Estimates from a network trained on simulations for real and hypothetical materials (not first-principles results).

1. tetragonal SrCl<sub>2</sub>F<sub>8</sub> (space group I422): ML-r2SCAN meta-GGA m<sub>h</sub>* 13 m₀
2. monoclinic Sb<sub>2</sub>Te<sub>3</sub> (space group C2/m): ML-r2SCAN+rVV10 m<sub>h</sub>* 0.24 m₀
3. trigonal Ba<sub>5</sub>GeAs<sub>2</sub>S<sub>12</sub> (space group P31c): ML-r2SCAN+rVV10 m<sub>h</sub>* 1.5 m₀
4. NaTi2N3 (space group I4/mmm): ML-r2SCAN meta-GGA m<sub>h</sub>* 0.6 m₀
5. triclinic GaSO3Cl2F (space group P1): ML-r2SCAN+rVV10 m<sub>h</sub>* 9 m₀
6. orthorhombic Ba<sub>2</sub>OCl<sub>2</sub> (space group Ibam): ML-r2SCAN, averaged at 300 K, over all directions mean hole effective mass m<sub>h</sub>* 5 m₀
7. tetragonal Sr<sub>2</sub>TeF<sub>2</sub> (space group I4/mmm): ML-r2SCAN+rVV10 m<sub>h</sub>* 0.7 m₀
8. monoclinic AgIn<sub>5</sub>S<sub>8</sub> (space group C2): ML-r2SCAN+rVV10 m<sub>h</sub>* 1.2 m₀
9. Na3In3SiS8 (space group R-3m): ML-r2SCAN meta-GGA m<sub>h</sub>* 1.2 m₀
10. orthorhombic Ca2LaGaS5 (space group #36): ML-r2SCAN meta-GGA m<sub>h</sub>* 1.4 m₀
11. tetragonal CsNa<sub>2</sub>SbSe<sub>4</sub> (space group I-42m): ML-r2SCAN+rVV10 m<sub>h</sub>* 2.1 m₀
12. orthorhombic Ni<sub>2</sub>GeS<sub>4</sub> (space group Pnma): ML-r2SCAN meta-GGA m<sub>h</sub>* 1.7 m₀
13. RbGd2CuTe4 (space group Cmcm): ML-r2SCAN meta-GGA m<sub>h</sub>* 0.5 m₀
14. Sr3GeO4(O2) (space group Cmc21): ML-r2SCAN+rVV10 m<sub>h</sub>* 4 m₀
15. C9H6F3NOS (space group P21): ML-r2SCAN+rVV10 m<sub>h</sub>* 9 m₀
16. monoclinic C<sub>6</sub>H<sub>8</sub>Cl<sub>2</sub>N<sub>2</sub>Zr (space group P2/c): ML-r2SCAN+rVV10 m<sub>h</sub>* 4 m₀